Formula	Symmetry	System	Functional	Depth ΔE of the deepest defect level from the closer of E$_c$ and E$_v$ [eV]
Bi$_3$O$_2$S$_3$	I4/mmm, tetragonal	interstitial Ga atom (Ga$_{i}$)	ML-r2SCAN+rVV10, against HSE06's band edges	0.18